Estimated by a model fitted to DFT

compound; space group; case; theory; remark; (+/0) thermodynamic transition level above the valence band edge [eV]
hexagonal La2O3; P-3m1; Mo on La's site next to Y on La's site; surrogate HSE06; shallow levels aren't counted; 3.91